# Values estimated by a neural network for real and hypothetical materials (not calculations)

formula	functional	remark	tensile modulus [GPa]
a-Hf0.89Y0.11O1.367N0.385	ML-r²SCAN+rVV10	a learned potential made the glass	153